The numbers that follow are not calculations or measurements: all are machine-learned estimates of what the specified method would give. Some random noise has been added.

The ML-estimated HSE06 data give the complex binding energy (sum of the two neutral formation energies minus that of the neutral pair) for one As atom in place of a host In atom as a nearest neighbour of an interstitial C atom in InP as about 1.96 eV.
We consider substitutional Br on the O site paired with the Fe_Al substitutional defect at nearest-neighbour distance in θ-Al2O3, for which the ML-estimated HSE06 association energy (energy released on pairing, with all species neutral) is 1.95 eV.
For Mo substituting for Zr as a nearest neighbour of Ru on the Zr sublattice in ZrO2 (P21/c), the binding energy (cost of moving the two defects far apart, all species neutral) expected from ML-estimated HSE06 is 1.0 eV.
With exchange and correlation described by ML-estimated HSE06, the neutral binding energy (referenced to the two isolated neutral defects, positive if pairing is favoured) for crystalline InGaZnO4, with Ga and Zn ordered in rows with a single H interstitial sitting right next to interstitial W is 0.9 eV.
For the binding energy (energy released when two neutral defects form a neutral pair) of a pair of adjacent defects in polar orthorhombic HfO2 comprising the Hf monovacancy and a single Nb atom replacing Hf, ML-estimated HSE06 yields 4.0 eV.
